Neural-network predictions

We ran ML-HSEsol on Ag4InBe4B3Se12 (P63, hexagonal) (remark: without LO-TO splitting) and found that its highest zone-center phonon is 721 cm⁻¹. When RhAsP (P21/c) is calculated with ML-r2SCAN (remark: without LO-TO splitting), the highest zone-center phonon is 451 cm⁻¹. When TiCr7 (Im-3m) is calculated with ML-r2SCAN (remark: without LO-TO splitting), the highest zone-center phonon is 311 cm⁻¹. When MgBeSiB5 (Cmce) is calculated with ML-r2SCAN (remark: without LO-TO splitting), the highest zone-center phonon is 1020 cm⁻¹. We ran ML-r2SCAN+U on Ba3CrSbSe7 (Pccn) (remark: without LO-TO splitting) and found that its highest zone-center phonon is 290 cm⁻¹. We ran ML-r2SCAN on AlBa (Cmcm, orthorhombic) (remark: without LO-TO splitting) and found that its highest zone-center phonon is 297 cm⁻¹. We ran ML-r2SCAN+rVV10 on Ba2HOBr (P3m1, trigonal) (remark: without LO-TO splitting) and found that its highest zone-center phonon is 907 cm⁻¹. We ran ML-r2SCAN+rVV10 on H9C7SBrO6 (Pmma, orthorhombic) (remark: without LO-TO splitting) and found that its highest zone-center phonon is 3580 cm⁻¹. We ran ML-r2SCAN on Ti4C3N (R-3m, rhombohedral) (remark: without LO-TO splitting) and found that its highest zone-center phonon is 728 cm⁻¹. When ordered Rb0.5Li1.5MgGeTe4 (I-42m, tetragonal) is calculated with ML-r2SCAN+rVV10 (remark: without LO-TO splitting), the highest zone-center phonon is 330 cm⁻¹. We ran ML-r2SCAN+rVV10 on PbTeS4 (P2/m) (remark: without LO-TO splitting) and found that its highest zone-center phonon is 315 cm⁻¹. When Hg3Li5NaSe3S3 (P31m, trigonal) is calculated with ML-r2SCAN (remark: without LO-TO splitting), the highest zone-center phonon is 390 cm⁻¹.